All results below come from a machine-learned surrogate that estimates what the named method would give; none is a calculation or measurement. Some random noise has been added.

According to estimated HSE06, the total vacancy-dopant binding energy for a complex of one vacancy and two Se and two C on adjoining lattice sites in germanium (remark: all defects neutral) equals 4.6 eV.
For the binding energy (drop in energy from two distant neutral defects to one neutral pair) of the nearest-neighbour pair of one Co atom in place of a host Si atom and La at a site normally held by Ge in SiGe (F-43m), estimated HSE06 yields 2.1 eV.
The association energy (energy released on pairing, with all species neutral) for the 1NN complex of one W atom in place of a host Si atom with substitutional Pd on the Ge site in SiGe, ordered as zinc blende (the real alloy is random), according to estimated HSE06, is 0.55 eV.
Estimated HSE06 puts the neutral-state binding energy for the first-neighbour pair formed by the F_i defect and Sr on the Si sublattice in SiGe, ordered as zinc blende (the real alloy is random) at 2.0 eV.
What does estimated HSE06 give for the defect-pair binding energy of the nearest-neighbour pair of the vanadium interstitial and one H atom in place of a host Si atom in Si (remark: all defects neutral)? 3.1 eV.
Density functional theory with estimated HSE06 puts the interstitial-to-cluster binding energy for the Pt_i defect held at the vacancy-centred As3V cluster in silicon (remark: all defects neutral) at about 3.26 eV.
The defect binding energy (pair and separate parts all uncharged, positive means bound) obtained with estimated HSE06 for the S-on-Ge substitution paired with Cr occupying one Si site at nearest-neighbour distance in SiGe, ordered as zinc blende (the real alloy is random) is 2.4 eV.
